| compound | method | remark | result |
|---|---|---|---|
| InAs/In0.875Ga0.125P on GaAs(001) | ML-HSE06 with spin–orbit coupling | this method failed a lab check | CBO (In0.875Ga0.125P relative to InAs) 0.51 eV |
| 1L-HfSe2 in contact with 1T-TaS2 | ML-r2SCAN+rVV10 | - | work of separation without relaxation 0.27 J m⁻² |